Crystal & Symmetry & Functional & Effective mass of holes [mₑ] \\
\hline
orthorhombic RbCuNpS$_{3}$ & Cmcm & ML-r2SCAN+rVV10 & 3.0 \\